Compound  Theory  Remark  Formation energy [eV per atom]
amorphous germanium-arsenic-antimony-tellurium-sulfur (4 at.% Ge, 33 at.% As, 8 at.% Sb, 47 at.% Te and 8 at.% S)  ML-r2SCAN+D3  a learned potential made the glass  0.07
a-Ta-Sr-Si-O (cation ratio Ta:Sr:Si = 45:34:21)  ML-r2SCAN  a learned potential made the glass  -3.12
a-Al-Ti-Si-O (cation ratio Al:Ti:Si = 54:30:16)  ML-r2SCAN  a learned potential made the glass  -3.06
amorphous gallium-silicon-arsenic-selenium-sulfur (6 at.% Ga, 5 at.% Si, 48 at.% As, 34 at.% Se and 7 at.% S)  ML-r2SCAN+D3  a learned potential made the glass  -0.10
a-Si-Sc-Ta-O (cation ratio Si:Sc:Ta = 48:40:12)  ML-r2SCAN  a learned potential made the glass  -3.19
amorphous Ge12Sb11Te34S43  ML-r2SCAN+D3  a learned potential made the glass  -0.10
amorphous Sb20Se47S33  ML-r2SCAN+D3  a learned potential made the glass  -0.01
amorphous germanium-silicon-arsenic-sulfur (4 at.% Ge, 7 at.% Si, 56 at.% As and 33 at.% S)  ML-r2SCAN+D3  a learned potential made the glass  -0.09
amorphous Ga9Sb11Se68S12  ML-r2SCAN+D3  a learned potential made the glass  -0.11
amorphous Se75Y25 oxide  ML-r2SCAN  a learned potential made the glass  -1.96
amorphous Si53La28Al19 oxynitride with 27% N  ML-r2SCAN  a learned potential made the glass  -2.66
amorphous silicon-tellurium-selenium (21 at.% Si, 34 at.% Te and 45 at.% Se)  ML-r2SCAN+D3  a learned potential made the glass  -0.16
a-Si-Mg-Y-O (cation ratio Si:Mg:Y = 74:15:11)  ML-r2SCAN  a learned potential made the glass  -3.00
amorphous silicon-antimony-selenium (13 at.% Si, 6 at.% Sb and 81 at.% Se)  ML-r2SCAN+D3  a learned potential made the glass  -0.13
amorphous gallium-aluminum-germanium-tellurium (18 at.% Ga, 5 at.% Al, 7 at.% Ge and 70 at.% Te)  ML-r2SCAN+D3  a learned potential made the glass  -0.13
a-La23.3Si16.8O42.5N17.4  ML-r2SCAN  a learned potential made the glass  -2.81
amorphous Al52Mg48 oxynitride with 39% N  ML-r2SCAN  a learned potential made the glass  -2.17
amorphous gallium-germanium-selenium-sulfur (13 at.% Ga, 21 at.% Ge, 6 at.% Se and 60 at.% S)  ML-r2SCAN+D3  a learned potential made the glass  -0.37
a-Al-Si-La-Y-O (cation ratio Al:Si:La:Y = 43:29:18:10)  ML-r2SCAN  a learned potential made the glass  -3.27
amorphous Si64Sc24La12 oxynitride with 27% N  ML-r2SCAN  a learned potential made the glass  -2.65
amorphous Mg-doped Al2O3 (9 cation % Mg)  ML-r2SCAN  a learned potential made the glass  -3.09
amorphous germanium-silicon-tellurium (9 at.% Ge, 12 at.% Si and 79 at.% Te)  ML-r2SCAN+D3  a learned potential made the glass  0.07
a-Y17.2Si14.9Ta6.1O43.9N17.9  ML-r2SCAN  a learned potential made the glass  -2.74
amorphous gallium-silicon-tellurium-selenium (4 at.% Ga, 12 at.% Si, 78 at.% Te and 6 at.% Se)  ML-r2SCAN+D3  a learned potential made the glass  0.01